Approximate values: calculated results with some random noise added.

Within approximate HSE, the E_bind for p-type limit, EF = Ev (positive = bound) for the Si(N)–Hf(Si) center in beta-silicon nitride (P6_3/m) (remark: Hf_Si–Si_N(+4) may not be converged) comes to about 3.39 eV.
The short answer is that the approximate r²SCAN E_bind for P(Si)^{•} + F(i)^{•} -> (P(Si)-F(i))^{••} (positive = bound) for the F(i)–P(Si) center in 4H-silicon carbide is about -0.85 eV.
Property: E_bind for In(Sn)′ + In(Sn)′ -> (In(Sn)-In(Sn))′′ (positive = bound); system: the In(Sn)–In(Sn) center in rutile tin dioxide (P4_2/mnm); approximate HSE value: -0.4 eV.
The table lists the approximate r²SCAN E_bind for Cd(Ga)^{×} + V(Ga)^{•} -> (Cd(Ga)-V(Ga))^{•} (positive = bound) for Cd on Ga's site next to a vacancy of Ga in wurtzite GaN (P63mc) (remark: Cd_Ga–v_Ga(+1) can rearrange into a lower defect; the host may rearrange around Cd_Ga–v_Ga(+1); Cd_Ga–v_Ga can rearrange into a lower defect) as about 1.22 eV.
With approximate HSE, the E_bind for EF = Ev + Eg/2 (positive = bound) for the F(O)–C(O) center in alpha-quartz silica (remark: C_O–F_O(0) has rearranged away from the named sites) is about 3.2 eV.
Within the approximate HSE approximation, the E_bind for n-type limit, EF = Ec (positive = bound) for the H(i)–Zr(In) center in bixbyite indium oxide takes the value about -0.60 eV.
Within the approximate PBE0 approximation, the E_bind for Y(Zr)′ + V(O)^{••} -> (Y(Zr)-V(O))^{•} (positive = bound) for the V(O)–Y(Zr) center in HfZrO4 (HZO) (Pc, compositionally ordered alloy) takes the value 0.32 eV.
Question: For the Si(As)–N(As) center in zincblende gallium arsenide, what is the E_bind for N(As)^{×} + Si(As)′ -> (N(As)-Si(As))′ (positive = bound) in approximate HSE? Answer: about -0.5 eV.
Estimated E_bind for Hf(Y)^{•} + O(i)′′ -> (Hf(Y)-O(i))′ (positive = bound) for the O(i)–Hf(Y) center in cubic yttrium oxide (approximate r²SCAN): about 0.65 eV.
For La on Zr's site next to Sr on Zr's site in monoclinic ZrO2 (P21/c), approximate HSE gives the E_bind for La(Zr)′ + Sr(Zr)′′ -> (La(Zr)-Sr(Zr))′′′ (positive = bound) as 0.1 eV.
With exchange and correlation described by approximate r²SCAN, the E_bind for Al(Si)^{×} + Si(N)^{••} -> (Al(Si)-Si(N))^{••} (positive = bound) for the Si(N)–Al(Si) center in beta-silicon nitride is about 2.63 eV.
According to approximate r²SCAN, the E_bind for Mg(Si)^{×} + V(O)^{×} -> (Mg(Si)-V(O))^{×} (positive = bound) for the V(O)–Mg(Si) center in α-quartz silica (remark: the host may rearrange around Mg_Si(0)) equals 5.52 eV.
In the approximate r²SCAN description of the Zn(Ga)–C(O) center in β-gallium oxide (C2/m), the E_bind for C(O)′ + Zn(Ga)′ -> (C(O)-Zn(Ga))′′ (positive = bound) is -0.5 eV.
The approximate HSE functional places the E_bind for F(O)^{•} + Y(Hf)′ -> (F(O)-Y(Hf))^{×} (positive = bound) for the Y(Hf)–F(O) center in HfZrO4 (HZO) (Pc, compositionally ordered alloy) at about 0.54 eV.
For the Zr(Hf)–Ti(Hf) center in o-hafnium oxide (Pca2_1), we find the approximate PBE0 E_bind for Ti(Hf)′ + Zr(Hf)^{×} -> (Ti(Hf)-Zr(Hf))′ (positive = bound) to be about 0.28 eV.
Approximate HSE | the O(i)–Nb(Zr) center in monoclinic zirconia (P2_1/c) | E_bind for Nb(Zr)^{•} + O(i)^{•} -> (Nb(Zr)-O(i))^{••} (positive = bound) | 0.1 eV
